crystal; functional; work per unit area to rigidly separate the interface [J m-2]
monolayer SnS on Cd(10-10); ML-r²SCAN+rVV10; 0.5
Al(110)/single-layer WSSe (S side down); ML-r²SCAN+rVV10; 0.6
TaC(100)/single-layer h-BN; ML-r²SCAN+rVV10; 0.4
Hf₂NS₂/single-layer SnS; ML-r²SCAN+rVV10; 0.5
HfTe₂/single-layer SnSe; ML-r²SCAN+rVV10; 0.3
monolayer HfSe2 on Ti(11-20); ML-r²SCAN+rVV10; 2.8
PdTe₂/single-layer MoSSe (Se side down); ML-r²SCAN+rVV10; 0.3
Ru(10-11)/single-layer Sb₂Te₃; ML-r²SCAN+rVV10; 3.0
Ni(110)/single-layer MoSi₂N₄; ML-r²SCAN+rVV10; 0.8
monolayer phosphorene on Cd(10-10); ML-r²SCAN+rVV10; 0.5
monolayer phosphorene on Re(0001); ML-r²SCAN+rVV10; 3.8
monolayer ZrS3 on Ir(111); ML-r²SCAN+rVV10; 2.0
Sb(0001)/single-layer h-BN; ML-r²SCAN+rVV10; 0.2
Pb(100)/single-layer Bi₂Se₃; ML-r²SCAN+rVV10; 0.4
monolayer HfSe2 on NbN(100); ML-r²SCAN+rVV10; 1.3
Ag(110)/single-layer PdSe₂; ML-r²SCAN+rVV10; 1.0